Machine-learning estimates, not calculations

We ran ML-predicted HSE on S on O's site next to Y on Hf's site in monoclinic HfO2 in P21/c (remark: shallow levels aren't counted) and found that its transition level ε(−1/−2) measured from the VBM is 5.67 eV.